Surrogate-model predictions

## Ti2AlN (10-10) (P6_3/mmc) on NbB (111) (Cmcm)
ML-estimated r²SCAN+rVV10 results
work of separation: 2.69 J/m²

## Fm-3m PtIn2(111) on I4/mcm Ir3Si(110)
ML-estimated r²SCAN+rVV10 results
work of separation: 3 J/m²

## TaSb2 (10-1) (C2/m) on MgTi2O5 (001) (Cmcm)
ML-estimated r²SCAN+rVV10 results
remark: this method failed a lab check: work of separation
work of separation: 0.76 J/m²

## CrB (111) (Cmcm) on ZrN (100) (Fm-3m)
ML-estimated r²SCAN+rVV10 results
work of separation: 2.83 J/m²

## Ti3SiC2 (0001) (P6_3/mmc) on ThTe (111) (Pm-3m)
ML-estimated r²SCAN+rVV10 results
work of separation: 3.23 J/m²

## BN (0001) (P6_3/mmc) on Ag2BaS2 (0001) (P-3m1)
ML-estimated r²SCAN+rVV10 results
work of separation: 0.44 J/m²

## MgAu (100) (Pm-3m) on TaN (11-20) (P-6m2)
ML-estimated r²SCAN+rVV10 results
work of separation: 2.5 J/m²

## WO3 (001) (P4/nmm) on NaMgF3 (010) (Pnma)
ML-estimated r²SCAN+rVV10 results
work of separation: 0.4 J/m²